Surrogate-model predictions

According to ML-estimated r²SCAN+rVV10, β-W(100)/cubic AgSbF6(100) (remark: this method failed a lab check: work of separation) has a work of separation of 2.4 J m⁻².
According to ML-estimated r²SCAN+rVV10, fcc Pd(110)/PbFCl-type NdSF(001) (remark: this method failed a lab check: work of separation) has a work of separation of 1.93 J m⁻².
According to ML-estimated r²SCAN+rVV10, Pm-3m ScPt(110) on Pnnm OsSb2(110) (remark: this method failed a lab check: work of separation) has a work of separation of 2.2 J m⁻².
At the ML-estimated r²SCAN+rVV10 level, cubic CsAu(110)/tetragonal ZnSnAs2(110) shows a work of separation of 0.68 J m⁻².
At the ML-estimated r²SCAN+rVV10 level, I4/mcm Ba3TiS5(001) on C2/m Ga2O3(100) shows a work of separation of 0.76 J m⁻².
At the ML-estimated r²SCAN+rVV10 level, cubic LaAlO3(110)/TiSi2-type RuAl2(111) shows a work of separation of 1.43 J m⁻².
According to ML-estimated r²SCAN+rVV10, cubic ScPt3(110)/tetragonal BaSrTi2O6(100) [perovskite (110)] (remark: this method failed a lab check: work of separation) has a work of separation of 1.73 J m⁻².
According to ML-estimated r²SCAN+rVV10, CsCl-type LiTl(100)/rhombohedral AlF3(01-12) (remark: this method failed a lab check: work of separation) has a work of separation of 0.86 J m⁻².